Values estimated by a neural network for real and hypothetical materials (not first-principles results):

At the ML-r²SCAN level, a dilute Al solute in Zr [P6/mmm] shows a solution energy relative to the elemental solute of -0.75 eV.
According to ML-r2SCAN+rVV10, a single zinc impurity atom in Bi [R-3m] has a solution energy relative to the elemental solute of 0.89 eV.